| formula | space group | system | functional | remark | result |
|---|---|---|---|---|---|
| Sc2ZnGa2 | Immm | - | ML-DFT (r2SCAN) | - | elastic shear modulus 58 GPa |
| ML antimonene on an AuAl2(111) electrode | - | - | ML-r2SCAN+rVV10 | - | unrelaxed interfacial cleavage energy 0.87 J/m² |
| orthorhombic Na2CdSiSe4 | Pmn2_1 | missing selenium atom | ML-hybrid DFT (HSE06) | further charges may be stable | acceptor level (1−/0) above Ev 2.57 eV |
| Mn3Pd on amorphous ZrO2 with 7 O/nm² between them | - | - | ML-DFT (r2SCAN) | a learned potential made the glass; this method failed a lab check | WF_eff 4.91 eV |
| NiN(100) [Fm-3m]/MgO(100) interface | - | - | ML-r2SCAN+rVV10 | this method failed a lab check | ideal work of separation (W_sep) 1.19 J/m² |
| tetragonal ordered Mg0.25Cd0.75Te | I-42m | (102) surface | ML-DFT (r2SCAN) | - | VBM depth below vacuum 5.72 eV |
| PdGa31Bi16P16 | C2 | - | ML-hybrid DFT (HSE06) | - | predicted band gap Eg 0.00 eV |
| ML WSi2N4 on a NbSe2 electrode | - | - | ML-r2SCAN+rVV10 with HSE06 band edges | this method failed a lab check | Schottky barrier height for electrons 2.36 eV |
| monoclinic ordered Cs2Hf0.5Ti0.5Te3 | P2_1 | - | ML-r2SCAN+rVV10 | - | elastic shear modulus 6.1 GPa |
| CaSr2Rh4As3 | P-4m2 | - | ML-DFT (r2SCAN) | - | K0 101 GPa |
| orthorhombic Ni4Al | Imma | - | ML-DFT (PBEsol) | - | electrical resistivity at 300 K 8.3 μΩ-cm |
| orthorhombic Rb2Hg2O3 | Pnma | - | ML-r2SCAN+rVV10 | - | r2SCAN-BTE orientationally averaged lattice thermal conductivity at 300 K in the isotopically pure limit 1.18 W/mK |
| Fe4Ti | I4/m | (100) surface | ML-DFT (r2SCAN) | - | work function Φ 3.76 eV |
| Ir2P on a BAs(001) substrate | - | - | ML-r2SCAN with HSE06 band edges | this method failed a lab check | Schottky barrier height for electrons 1.27 eV |
| Ba3Ge2B6O16 | P-1 | (001) surface, from the bulk band edges | ML-DFT (r2SCAN) | - | VBM depth below vacuum 6.48 eV |
| ML PdSe2 on a CoSi2(111) electrode | - | - | ML-r2SCAN+rVV10 with HSE06 band edges | this method failed a lab check | Schottky barrier height for electrons 1.02 eV |
| glassy Si0.95Zr0.05O1.08N0.61 | - | - | ML-DFT (r2SCAN) | a learned potential made the glass | low-frequency dielectric constant 5.98 |
| In0.25Ga0.75As0.3125Sb0.6875–In0.25Al0.75Sb heterointerface, (001) orientation, at the in-plane lattice constant of Al0.375Ga0.625Sb | - | - | ML-HSE06 + SOC | this method failed a lab check | valence band offset (In0.25Ga0.75As0.3125Sb0.6875 relative to In0.25Al0.75Sb) 0.16 eV |
| Al(111)/SiO2(101) [I-42d] interface | - | - | ML-r2SCAN+rVV10 with HSE06 band edges | this method failed a lab check | Schottky barrier height for electrons 2.83 eV |
| tetragonal BaMgCuAs2 | I-4m2 | interchange of one Ba atom and one Mg atom, charge: 0 | ML-DFT (r2SCAN) | - | formation energy of a close antisite pair 3.06 eV |
| glassy P2O5-SiO2-Nb2O5 (molar ratio 38.1:56.1:5.8) | - | - | ML-r2SCAN+rVV10 | a learned potential made the glass | formation energy -2.55 eV/atom |
| orthorhombic ZnP2(110)/monoclinic Ga2O3(100) interface | - | - | ML-r2SCAN+rVV10 with HSE06 band edges | - | valence band offset (ZnP2 relative to Ga2O3) 2.99 eV |
| P6/mmm HfB2(10-11) on P6/mmm BaAg5(11-21) | - | - | ML-r2SCAN+rVV10 | this method failed a lab check | ideal work of separation (W_sep) 2.14 J/m² |
| monoclinic PoSe2 | C2 | (100) surface | ML-r2SCAN+rVV10 | - | VBM depth below vacuum 5.43 eV |
| bilayer AuSe | - | - | ML-r2SCAN+rVV10 | this method failed a lab check | work of adhesion (Wad) 0.400 J/m² |
| amorphous C62Ca38 oxide | - | - | ML-r2SCAN+rVV10 | a learned potential made the glass | density (d) 3.13 g/cm^3 |
| trigonal Li2CS3 | P-3m1 | - | ML-DFT (r2SCAN) | - | electron effective mass 0.70 mₑ |
| Ga2O3(010) (β-gallia structure) covered by Sn(100) | - | - | ML-r2SCAN+rVV10 with HSE06 band edges | - | Schottky barrier height for electrons 0.98 eV |
| ZrB12(111)/TiO2(100) [P4_2/mnm] interface, lattice match 2 | - | - | ML-r2SCAN+rVV10 | this method failed a lab check | ideal work of separation (W_sep) 2.06 J/m² |
| N solute in Mo at 600 K | - | - | ML-DFT (r2SCAN) | - | free energy of grain boundary segregation -2.15 eV |
| Pt2AgAu9 | P4/mmm | - | ML-DFT (r2SCAN) | - | E_form 0.00 eV/atom |
| CoZnF5 | C2/c | - | ML-DFT (r2SCAN) | - | E_form -2.31 eV/atom |